{"compound": "Ni8O2(TeO6)(PO4)2", "space_group": "P2_1/c, #14", "method": "ML-r2SCAN+U", "splitting between the lowest CB and the next like-spin CB [eV]": 0.1}
{"compound": "La2NpO5(OH)", "space_group": "P1, #1", "method": "ML-r²SCAN", "splitting between the lowest CB and the next like-spin CB [eV]": 0.2}
{"compound": "Cs2Ca2V6Ge2O19", "space_group": "Cm, #8", "method": "ML-r2SCAN+U", "splitting between the lowest CB and the next like-spin CB [eV]": 0.0}
{"compound": "Ba3Y7ScMn3Ag2S19", "space_group": "I4/mcm, #140", "method": "ML-r²SCAN", "splitting between the lowest CB and the next like-spin CB [eV]": 0.0}
{"compound": "Li4TePuO6", "space_group": "C2, #5", "method": "ML-r2SCAN+U", "splitting between the lowest CB and the next like-spin CB [eV]": 0.2}
{"compound": "GdBi2O4Br", "space_group": "P4/mmm, #123", "method": "ML-r²SCAN", "splitting between the lowest CB and the next like-spin CB [eV]": 1.4}
{"compound": "KInCr4S8", "space_group": "F-43m", "method": "ML-r²SCAN", "splitting between the lowest CB and the next like-spin CB [eV]": 0.3}
{"compound": "K2NaIrSe4", "space_group": "P2/m, #10", "method": "ML-r2SCAN+rVV10", "splitting between the lowest CB and the next like-spin CB [eV]": 0.2}